## 1L SnSe2 supported on Cu(100)
ML-r2SCAN+rVV10 results
W_ad (unrelaxed): 3.07 J m-2

## a-Ge0.26Sb0.23Se0.51
ML-r²SCAN results
remark: a learned potential made the glass
dielectric constant κ (static): 21.9

## amorphous Ge53S47
ML-r²SCAN results
remark: a learned potential made the glass
dielectric constant κ (static): 19.2

## Nb3Cr on amorphous ZrO2
ML-r²SCAN results
remark: a learned potential made the glass; this method failed a lab check
eWF: 3.89 eV

## hexagonal ruthenium metal (P6_3/mmc), single tellurium impurity atom
ML-r²SCAN results
solution energy E_sol (elemental solute reference): 1.91 eV

## CrO2Br2 (P21/c), (001) surface, from the bulk band edges
ML-HSE06 results
E_vac − E_VBM: 7.90 eV

## tetragonal Pt17Pd3Sc14La18 (I4/m)
ML-r²SCAN results
predicted VBM–CBM gap: 0.00 eV

## rhombohedral Y6C3N (R3)
ML-r²SCAN results
bare plasma frequency ω_pl: 1.45 eV

## amorphous SiO2/HfO2 with a mixed-oxide dipole layer (50% Ba, 50% Cs, 3.6×10¹⁴ cations/cm²)
ML-r²SCAN results
remark: a learned potential made the glass; this method failed a lab check; the HfO2 is largely crystalline
Vth change: -1.845 V

## tetragonal AuAgCs2 (P4_2/mnm)
ML-r²SCAN results
hole effective mass m_p*: 0.66 m_0

## orthorhombic SnMgSrSe4 (Pnma)
ML-r²SCAN results
electronic contribution to the dielectric constant from r2SCAN: 5.65

## BaO2(001) (I4/mmm) deposited on BN(0001) (P6_3/mmc)
ML-r2SCAN+rVV10 with HSE06 band edges results
valence band step from BN to BaO2: 1.11 eV

## tetragonal Hg4BeSe5 (I-4m2)
ML-r2SCAN+rVV10 results
remark: without LO-TO splitting
highest Γ-point phonon frequency: 460 cm⁻¹

## triclinic ZnAsSe3 (1-11) (P-1), from the bulk band edges
ML-HSE06 results
E_vac − E_VBM: 6.09 eV

## monoclinic VGd4O4Se4 (C2/m), N_{O} center
ML-r2SCAN+rVV10 with HSE06 band edges results
remark: further charges may be stable
acceptor ionization energy (0/1-): 0.35 eV

## trigonal lithium hexafluorohafnate (P-31m), F_{i} center
ML-HSE06 results
remark: further charges may be stable
(1+/0) thermodynamic transition level above the valence band edge: 1.13 eV